According to ML-DFT (r2SCAN), CuAu5 (space group P4/mmm) has an unscreened free-carrier plasma energy ħω_p of 8.48 eV.
According to ML-r²SCAN+rVV10, intermetallic BaNiBe (space group P4/nmm) has an unscreened free-carrier plasma energy ħω_p of 2.90 eV.
According to ML-DFT (r2SCAN), NdTiSiNi₄Mo₃ (space group P6₃/mmc) has an unscreened free-carrier plasma energy ħω_p of 2.69 eV.
At the ML-r²SCAN+rVV10 level, Y10Si2Te5Se5 (space group P4mm) shows an unscreened free-carrier plasma energy ħω_p of 3.38 eV.
According to ML-DFT (r2SCAN), La2AuPd3 (space group Pmm2) has an unscreened free-carrier plasma energy ħω_p of 3.71 eV.
At the ML-r²SCAN+rVV10 level, Hf₁₂Zn₂Cu₃Sb₁₈Au₁₀ (space group I4mm) shows an unscreened free-carrier plasma energy ħω_p of 3.54 eV.
According to ML-DFT (r2SCAN), Ca₄SiGe₃Pd₂ (space group R3m) has an unscreened free-carrier plasma energy ħω_p of 3.73 eV.
At the ML-DFT (r2SCAN) level, Sc3Mg2Hf2 (space group Cmmm) shows an unscreened free-carrier plasma energy ħω_p of 2.62 eV.
At the ML-DFT (r2SCAN) level, the lithium palladium silicide Li₂PdSi (space group P4₂/mmc) shows an unscreened free-carrier plasma energy ħω_p of 6.00 eV.
According to ML-DFT (r2SCAN), ErFe2CuPt9 (space group P4/n) has an unscreened free-carrier plasma energy ħω_p of 4.02 eV.
At the ML-DFT (r2SCAN) level, intermetallic Li₅Ba₂ (space group R3̄m) shows an unscreened free-carrier plasma energy ħω_p of 2.53 eV.
According to ML-DFT (r2SCAN), BaYHf2As2 (space group P-3m1) has an unscreened free-carrier plasma energy ħω_p of 2.80 eV.
According to ML-DFT (r2SCAN), intermetallic La₂Pd₃Zn (space group P6₃/mmc) has an unscreened free-carrier plasma energy ħω_p of 3.47 eV.
According to ML-DFT (r2SCAN), intermetallic Mg₄InCu₁₅ (space group P4/mmm) has an unscreened free-carrier plasma energy ħω_p of 8.03 eV.
According to ML-DFT (r2SCAN), intermetallic Co₂Ni₄Cu (space group R3̄m) has an unscreened free-carrier plasma energy ħω_p of 7.00 eV.
According to ML-DFT (r2SCAN), intermetallic PrCo₂Ga (space group Pmma) has an unscreened free-carrier plasma energy ħω_p of 2.93 eV.
According to ML-DFT (r2SCAN), ZrAuGaGe (space group C2/m) has an unscreened free-carrier plasma energy ħω_p of 4.28 eV.
At the ML-DFT (r2SCAN) level, the platinum zirconium silicide Pt₂ZrSi (space group Cmcm) shows an unscreened free-carrier plasma energy ħω_p of 3.53 eV.
According to ML-DFT (r2SCAN), intermetallic V₂Rh₃ (space group Fdd2) has an unscreened free-carrier plasma energy ħω_p of 2.57 eV.
According to ML-DFT (r2SCAN), Y₂Sc₄SiNi₂Pt (space group P4/mmm) has an unscreened free-carrier plasma energy ħω_p of 2.75 eV.
At the ML-DFT (r2SCAN) level, the silver sodium sulfide Ag₂NaS₃ (space group Cc) shows an unscreened free-carrier plasma energy ħω_p of 2.18 eV.
According to ML-r²SCAN+rVV10, VTeS (space group R-3m) has an unscreened free-carrier plasma energy ħω_p of 2.21 eV.
According to ML-DFT (r2SCAN), CaRu4As3 (space group P4/mmm) has an unscreened free-carrier plasma energy ħω_p of 4.08 eV.
According to ML-DFT (r2SCAN), ScCoRhB2 (space group I-4m2) has an unscreened free-carrier plasma energy ħω_p of 5.15 eV.
At the ML-DFT (r2SCAN) level, Ta2TiAl18Zn2Ga (space group P6/mmm) shows an unscreened free-carrier plasma energy ħω_p of 4.31 eV.
According to ML-DFT (r2SCAN), intermetallic CuZn₄Al (space group I4/mcm) has an unscreened free-carrier plasma energy ħω_p of 6.33 eV.
According to ML-r²SCAN+rVV10, the lanthanum iridium palladium telluride La₈Ir₃PdTe₄ (space group R3̄m) has an unscreened free-carrier plasma energy ħω_p of 3.04 eV.
At the ML-DFT (r2SCAN) level, intermetallic Sr₄InNi₂₀Rh₃ (space group R3̄m) shows an unscreened free-carrier plasma energy ħω_p of 2.72 eV.
At the ML-DFT (r2SCAN) level, ScCuGa4 (space group I4/mmm) shows an unscreened free-carrier plasma energy ħω_p of 5.89 eV.
According to ML-DFT (r2SCAN), intermetallic Gd₃Ga₂ (space group P4/mbm) has an unscreened free-carrier plasma energy ħω_p of 2.41 eV.
According to ML-DFT (r2SCAN), ThZnIn₂Sb₄Te₇ (space group P4/nmm) has an unscreened free-carrier plasma energy ħω_p of 3.07 eV.
According to ML-DFT (r2SCAN), intermetallic MgNi₄₇Cu₁₆ (space group I4/mmm) has an unscreened free-carrier plasma energy ħω_p of 5.20 eV.